Neural-network predictions for materials that may not exist

The neutral oxygen vacancy in calcium scandium oxide (#57) (O-rich conditions) was studied in ML-r2SCAN meta-GGA, where its formation energy equals 6.99 eV.